# Predictions of a model fitted to DFT for real and hypothetical materials (not simulated directly)

Tl2AgCaCl5 (space group Cmc21) | ML-r2SCAN+rVV10 | minimum lattice thermal conductivity κ_min 0.321 W/m-K
Ti2SrF10 (space group C2/c, #15) | ML-DFT-r2SCAN | minimum lattice thermal conductivity κ_min 0.93 W/m-K
Pd2NiTe2 (space group P321, #150) | ML-DFT-r2SCAN (remark: probably metallic, and in good metals electrons carry most of the heat) | minimum lattice thermal conductivity κ_min 0.596 W/m-K
SrMg2Sn2 (space group P4/mmm) | ML-DFT-r2SCAN (remark: probably metallic, and in good metals electrons carry most of the heat) | minimum lattice thermal conductivity κ_min 0.530 W/m-K
Sn4Pd2MoW (space group P-6m2, #187) | ML-DFT-r2SCAN (remark: probably metallic, and in good metals electrons carry most of the heat) | minimum lattice thermal conductivity κ_min 0.708 W/m-K
TiNi2Au (space group Pmmn) | ML-DFT-r2SCAN (remark: probably metallic, and in good metals electrons carry most of the heat) | minimum lattice thermal conductivity κ_min 0.95 W/m-K
Al2PdIr2CoZr2 (space group P-4m2, #115) | ML-DFT-r2SCAN (remark: probably metallic, and in good metals electrons carry most of the heat) | minimum lattice thermal conductivity κ_min 0.87 W/m-K
Rh4Sn18CoSc8 (space group P3m1, #156) | ML-DFT-r2SCAN (remark: probably metallic, and in good metals electrons carry most of the heat) | minimum lattice thermal conductivity κ_min 0.620 W/m-K
RuRhSrO6 (space group P312, #149) | ML-DFT-r2SCAN | minimum lattice thermal conductivity κ_min 1.07 W/m-K
CuFe2Zr3 (space group P4/mmm, #123) | ML-DFT-r2SCAN (remark: probably metallic, and in good metals electrons carry most of the heat) | minimum lattice thermal conductivity κ_min 0.777 W/m-K
Fe2Hf3Ge (space group P4/mmm, #123) | ML-DFT-r2SCAN (remark: probably metallic, and in good metals electrons carry most of the heat) | minimum lattice thermal conductivity κ_min 0.742 W/m-K
Al11BCN5 (space group R-3m, #166) | ML-DFT-r2SCAN (remark: probably metallic, and in good metals electrons carry most of the heat) | minimum lattice thermal conductivity κ_min 2.26 W/m-K
Mg2Cu3Si3F22 (space group R3) | ML-DFT-r2SCAN | minimum lattice thermal conductivity κ_min 1.18 W/m-K
ZnPtZr (space group P6_3/mmc, #194) | ML-DFT-r2SCAN (remark: probably metallic, and in good metals electrons carry most of the heat) | minimum lattice thermal conductivity κ_min 0.728 W/m-K
MgZnFe3Ni3 (space group P2) | ML-DFT-r2SCAN (remark: probably metallic, and in good metals electrons carry most of the heat) | minimum lattice thermal conductivity κ_min 1.18 W/m-K
CuCr3O2S3 (space group Pnma, #62) | ML-DFT-r2SCAN | minimum lattice thermal conductivity κ_min 1.34 W/m-K
Ag2Y3 (space group R-3, #148) | ML-DFT-r2SCAN (remark: probably metallic, and in good metals electrons carry most of the heat) | minimum lattice thermal conductivity κ_min 0.407 W/m-K
BaMgCr2O8 (space group P-3m1) | ML-DFT-r2SCAN | minimum lattice thermal conductivity κ_min 0.99 W/m-K
MgMoIr4Ga2 (space group P4/mmm) | ML-DFT-r2SCAN (remark: probably metallic, and in good metals electrons carry most of the heat) | minimum lattice thermal conductivity κ_min 0.97 W/m-K
Al4GaNb3Zr2 (space group P-4m2, #115) | ML-DFT-r2SCAN (remark: probably metallic, and in good metals electrons carry most of the heat) | minimum lattice thermal conductivity κ_min 1.07 W/m-K
Pt2Fe4Nb2Ta15 (space group P4/mmm, #123) | ML-DFT-r2SCAN (remark: probably metallic, and in good metals electrons carry most of the heat) | minimum lattice thermal conductivity κ_min 0.790 W/m-K
Ir5WBi4 (space group P4/mmm, #123) | ML-DFT-r2SCAN (remark: probably metallic, and in good metals electrons carry most of the heat) | minimum lattice thermal conductivity κ_min 0.445 W/m-K
BiLa2AcSe2O4 (space group Pm, #6) | ML-DFT-r2SCAN | minimum lattice thermal conductivity κ_min 0.608 W/m-K
Y5Pu2Pt2S6 (space group P1) | ML-DFT-r2SCAN (remark: probably metallic, and in good metals electrons carry most of the heat) | minimum lattice thermal conductivity κ_min 0.644 W/m-K